Approximate values from a learned model for possibly hypothetical materials (not calculations)

CaPt2Zn10 [Fmmm] was studied in ML-r2SCAN, where its αs (opaque sample) equals 23.7 %.

a monoclinic bismuth dioxide (100)/orthorhombic tantalum(V) nitride (110) junction was studied in ML-r²SCAN+rVV10, where its shortest interfacial contact distance equals 1.99 Å.

Within ML-r2SCAN, S5Co4Zn [P4/mmm, No. 123] is found to have a second-order elastic constant C33 of 130 GPa.

CuCr4GeSe8 [F-43m] was studied in ML-r2SCAN, where its charge-current spin polarization Pj equals 2 %.

Within ML-r²SCAN + SOC, Cu2HfI6 [P-3, No. 147] is found to have a r2SCAN Eg w/ SOC of 1.34 eV.

Within ML-r²SCAN+U, CoHfF6 [R-3m, No. 166] is found to have a volume per atom of 16.0 A^3/atom.

Within ML-r2SCAN, Cu2ZnIn2 [C2/c, No. 15] is found to have a maximum Drude plasma frequency of 7.10 eV.

CaCoRuP2 [I-4m2, No. 119] was studied in ML-r2SCAN, where its lowest principal unscreened plasma frequency equals 3.64 eV.

Within ML-r2SCAN, LaTb2RhO6 [P-1, No. 2] is found to have a combined IR intensity of all vibrational modes of 8124 km/mol.

Within ML-r²SCAN+rVV10, BeSnBi2 [P4/nmm, No. 129] is found to have a volume per atom of 27.4 A^3/atom.

K16Bi10Te5Se18 [P-4m2, No. 115] (300 K) was studied in ML-r²SCAN+rVV10, where its phonon thermal diffusivity equals 0.54 mm²/s.

MgTi3Se6 [Pmma, No. 51] was studied in ML-r²SCAN+rVV10, where its product of resistivity and electron mean free path along the least favourable axis equals 346 ×10⁻¹⁶ Ω m².

Sr10H10N4OSe [P-1] was studied in ML-r²SCAN+rVV10, where its shear sound velocity equals 2.47 km/s.

TaNbCAs [P-6m2, No. 187] was studied in ML-r2SCAN, where its DOS(EF) (with SOC) equals 0.334 per eV per atom.

Within ML-r2SCAN, LaZn2InPt [I4/mmm, No. 139] is found to have a reflectance at a wavelength of 633 nm of 58.9 %.

RhIn5 [P6322, No. 182] was studied in ML-r2SCAN, where its vib. free energy (298 K) equals -62 meV per atom.

Within ML-r2SCAN, YScTiO5 [Pbam, No. 55] is found to have a vib. free energy (298 K) of 45 meV per atom.

Within ML-r2SCAN, Pd3Bi2Cd2 [I213, No. 199] is found to have a bandgap calculated with spin–orbit coupling (SOC) of 0.00 eV.

Within ML-r2SCAN, Al3Zr2 [C2/c, No. 15] is found to have a reflectance dip wavelength of 497 nm.

Within ML-r2SCAN, ZnCrGa3Sb4 [C2/m] is found to have a second-order elastic constant C11 of 89 GPa.

Within ML-r2SCAN, Gd6WO12 [R-3, No. 148] is found to have an energy separation to the next valence band of the same spin of 0.000 eV.

Within ML-r2SCAN, Ca3CdGa2 [P4/mmm, No. 123] is found to have a negative of the ratio of the real to the imaginary part of the permittivity at 633 nm of 0.94.

Within ML-r²SCAN+rVV10, Al95H5 glass (mass density 2.519 g cm⁻³) (remark: a learned potential made the glass) is found to have an average bond length of 2.366 Å.

Within ML-r2SCAN, Ge4Te4As3Pt4S [R-3m, No. 166] is found to have a fraction of daylight transmitted by a 10-nm-thick film of 16.0 %.